Rough figures, taken from calculations and perturbed at random

HfZrO4 (Pc, no. 7), Ti substitutional on Hf neighboring a Ga substitutional on Hf, long-range-ordered alloy
functional: approximate DFT-HSE06
pairing energy for neutral defects (> 0 is attractive): 0.28 eV

ferroelectric orthorhombic HfO2, H interstitial neighboring a N substitutional on O
functional: approximate DFT-HSE06
pairing energy for E_F at the CBM (> 0 is attractive): -0.33 eV

wurtzite AlN, H interstitial neighboring an Al monovacancy
functional: approximate DFT-HSE06
remark: v_Al can rearrange into a lower defect
pairing energy for V_Al⁻³ + H_i⁺¹ -> (V_Al-H_i)⁻² (> 0 is attractive): 4.33 eV

bixbyite In2O3 (Ia-3), Ge on In's site next to Hf on In's site
functional: approximate DFT-HSE06
pairing energy for neutral defects (> 0 is attractive): -0.34 eV

rutile SnO2 (P42/mnm, no. 136), Ga–vacancy pair moving on the Sn sublattice, -5 charge state
functional: approximate DFT-r2SCAN
remark: r2SCAN's barrier changed by -0.32 eV from the smaller supercell to the larger, so it may not be converged in the cell's size; The guest and the vacancy have formal charges of one sign, so they may repel, and be kept together only by the definition
migration energy along [0 0 1]: 2.01 eV

α-Al2O3, Cu interstitial neighboring a N substitutional on O
functional: approximate DFT-HSE06
remark: the host may rearrange around N_O–Cu_i(-2)
trap level E_t − E_v (-2/0): 7.6 eV

wurtzite ZnO (P63mc, no. 186), Ru_i diffusion, +2 charge state
functional: approximate DFT-r2SCAN
remark: At the highest saddle the closed shell isn't the lowest electronic state; If the spin changes on the way, to 4 unpaired electrons, the barrier in r2SCAN in the smaller cell could be as low as 1.13 eV; If the spin changes on the way, to 2 unpaired electrons, the barrier in r2SCAN could be as low as 1.01 eV; If the spin changes on the way, to 2 unpaired electrons, the barrier in HSE06 could be as low as 1.35 eV
migration barrier within the (0 0 1) plane: 2.09 eV

4H-SiC (P63mc, no. 186), N interstitial neighboring a Cl substitutional on C
functional: approximate DFT-HSE06
remark: N_i can rearrange into a lower defect
pairing energy for neutral defects (> 0 is attractive): 3.4 eV

HfSiO4 (I41/amd), B on Si's site next to Si on Hf's site
functional: approximate DFT-HSE06
trap level E_t − E_v (-1/0): 1.67 eV

diamond cubic Si (Fd-3m), Bi on Si's site next to interstitial C
functional: approximate DFT-HSE06
remark: the host may rearrange around Bi_Si–C_i(0)
pairing energy for Bi_Si⁺¹ + C_i⁻¹ -> (Bi_Si-C_i)⁰ (> 0 is attractive): 0.47 eV

C (Fd-3m, no. 227), substitutional Si impurity neighboring a substitutional N impurity
functional: approximate DFT-HSE06
trap depth E_c − E_t (-1/0): 1.63 eV

α-quartz SiO2 (P3221), Al on Si's site next to Mg on Si's site
functional: approximate DFT-HSE06
remark: the host may rearrange around Al_Si–Mg_Si(0); the host may rearrange around Mg_Si(0)
pairing energy for Al_Si⁰ + Mg_Si⁰ -> (Al_Si-Mg_Si)⁰ (> 0 is attractive): 1.21 eV

Si2N2O (Cmc21), C on N's site next to a vacancy of N
functional: approximate DFT-HSE06
remark: C_N–v_N can rearrange into a lower defect
trap depth E_c − E_t (-2/-1): 2.24 eV

wurtzite BeO (P63mc, no. 186), H interstitial neighboring a B substitutional on Be
functional: approximate DFT-HSE06
pairing energy for E_F at the VBM (> 0 is attractive): -0.71 eV

monoclinic ZrO2 (P21/c), Y on Zr's site next to Y on Zr's site
functional: approximate DFT-HSE06
remark: the host may rearrange around Y_Zr–Y_Zr(+2); the host may rearrange around Y_Zr(+1)
pairing energy for Y_Zr⁺¹ + Y_Zr⁺¹ -> (Y_Zr-Y_Zr)⁺² (> 0 is attractive): 1.25 eV

hexagonal GaN, Mg substitutional on Ga neighboring an As substitutional on N
functional: approximate DFT-HSE06
remark: As_N–Mg_Ga can rearrange into a lower defect
pairing energy for E_F at the CBM (> 0 is attractive): 0.08 eV

ordered crystalline InGaZnO4 (P2/m, no. 10), P_i diffusion, +5 charge state
functional: approximate DFT-r2SCAN
remark: In r2SCAN a form with the displaced host atom further from the guest, or the host further rearranged, lies up to 0.3 eV below the lowest compact form
migration energy along [0 1 0]: 2.67 eV

cubic Y2O3 (Ia-3), Ca on Y's site next to Si on Y's site
functional: approximate DFT-HSE06
pairing energy for Ca_Y⁻¹ + Si_Y⁻¹ -> (Ca_Y-Si_Y)⁻² (> 0 is attractive): -0.54 eV

garnet Y3Al5O12 (Ia-3d, no. 230), Si_i diffusion, +4 charge state
functional: approximate DFT-r2SCAN
3D migration barrier: 2.16 eV

cubic InP (F-43m, no. 216), P monovacancy neighboring a Si substitutional on In
functional: approximate DFT-HSE06
remark: at or just beyond a band edge in HSE06
trap level E_t − E_v (-1/0): 1.08 eV

zinc blende BN (F-43m, no. 216), Mg–vacancy pair moving on the B sublattice, -4 charge state
functional: approximate DFT-HSE06
remark: The guest and the vacancy have formal charges of one sign, so they may repel, and be kept together only by the definition
3D migration barrier: 3.57 eV

rutile GeO2 (P42/mnm, no. 136), Au_i diffusion, +3 charge state
functional: approximate DFT-HSE06
migration energy along [0 0 1]: 0.58 eV

zinc blende GaP (F-43m, no. 216), Be_i diffusion, +2 charge state
functional: approximate DFT-r2SCAN
3D migration barrier: 0.9 eV

MgO (Fm-3m, no. 225), O monovacancy neighboring a Ti substitutional on Mg
functional: approximate DFT-HSE06
pairing energy for Ti_Mg⁺¹ + V_O⁺¹ -> (Ti_Mg-V_O)⁺² (> 0 is attractive): -0.43 eV

zinc blende SiGe, H interstitial neighboring a B substitutional on Ge, long-range-ordered alloy
functional: approximate DFT-HSE06
pairing energy for E_F at the VBM (> 0 is attractive): 0.72 eV

zinc blende CdTe (F-43m, no. 216), Au_i diffusion, +1 charge state
functional: approximate DFT-r2SCAN
3D migration barrier: 0.19 eV

α-Ge, F interstitial neighboring a substitutional Ga impurity
functional: approximate DFT-HSE06
pairing energy for E_F at midgap (> 0 is attractive): 0.46 eV

CuAu-I ordered InGaAs2 (P-4m2), Te on As's site next to a vacancy of In, an ordered alloy
functional: approximate DFT-HSE06
remark: v_In can rearrange into a lower defect
pairing energy for Te_As⁺¹ + V_In⁻² -> (Te_As-V_In)⁻¹ (> 0 is attractive): 0.79 eV

zinc blende GaAs (F-43m, no. 216), Zn substitutional on Ga neighboring an As antisite on the Ga site
functional: approximate DFT-HSE06
pairing energy for neutral defects (> 0 is attractive): 1.15 eV